Machine-learning estimates, not calculations

crystal  theory  remark  ideal work of separation [J/m²]
Fm-3m Co(110) on I41/amd ThCl4(101)  estimated r2SCAN+rVV10  this method failed a lab check: work of separation  0.99
Cu3Au(100) (Pm-3m)/Cs2TeBr6(100) (Fm-3m) interface  estimated r2SCAN+rVV10  this method failed a lab check: work of separation  0.39
Li(110) (Im-3m)/SrAg5(11-21) (P6/mmm) interface  estimated r2SCAN+rVV10  -  1.47
Ir(001) deposited on NbB(111)  estimated r2SCAN+rVV10  this method has passed no lab check, and failed one on pairs that react  6.12
ScAs(100) (Fm-3m)/ThSe(100) (Fm-3m) interface  estimated r2SCAN+rVV10  -  0.82
KI(110) (Fm-3m)/AlInAs2(112) (P-4m2) [zincblende (110)] interface  estimated r2SCAN+rVV10  -  0.26
BaSnO3(100) (Pm-3m)/IrAs3(110) (Im-3) interface  estimated r2SCAN+rVV10  -  1.28
Pt2Si(101) (I4/mmm)/CaGeN2(110) (I-42d) interface  estimated r2SCAN+rVV10  this method failed a lab check: work of separation  1.97
CoGa3(001) (P4_2/mnm)/YSe(100) (Fm-3m) interface  estimated r2SCAN+rVV10  -  1.75
Pm-3n V3Sb(100) on P6422 TaSi2(10-10)  estimated r2SCAN+rVV10  -  4.11
Ca(111) deposited on TaN-terminated ε-TaN-type TaN(0001)  estimated r2SCAN+rVV10  this method has passed no lab check, and failed one on pairs that react  3.31
NiAl(110) deposited on LaInO3(100)  estimated r2SCAN+rVV10  this method failed a lab check: a work of adhesion's change between two substrates  1.67
CoPt(100) (P4/mmm)/Sb2Te3(0001) (R-3m) interface  estimated r2SCAN+rVV10  this method failed a lab check: work of separation  1.72
W(110) (Im-3m)/Mo(111) (Im-3m) interface  estimated r2SCAN+rVV10  -  4.93
AuI(001) (P4_2/ncm)/PbZrO3(001) (Pbam) interface  estimated r2SCAN+rVV10  -  0.37
Pm-3m VIr3(111) on R3m ZrCl2(0001)  estimated r2SCAN+rVV10  this method failed a lab check: work of separation  0.37
TaSb2(001) (C2/m)/Y6WO12(10-11) (R-3) interface  estimated r2SCAN+rVV10  this method failed a lab check: work of separation  2.33
Pm-3m TiTc(110) on Fm-3m Ir(110)  estimated r2SCAN+rVV10  -  5.73
Co2Al9(101) (P2_1/c)/Y2C(0001) (R-3m) interface  estimated r2SCAN+rVV10  -  2.57
AcH2(110) (Fm-3m)/PbF2(110) (Fm-3m) interface  estimated r2SCAN+rVV10  this method failed a lab check: work of separation  1.54
W5Si3(100) (I4/mcm)/Mo3Ge(100) (Pm-3n) interface  estimated r2SCAN+rVV10  -  4.06
Nb(100) (Im-3m)/GeO2(100) (P4_2/mnm) interface  estimated r2SCAN+rVV10  this method failed a lab check: work of separation  3.91
Fm-3m Rh2P(100) on Fm-3m Ir(110)  estimated r2SCAN+rVV10  -  4.95
YCu5(10-10) (P6/mmm)/TaIr3(111) (Pm-3m) interface  estimated r2SCAN+rVV10  -  3.91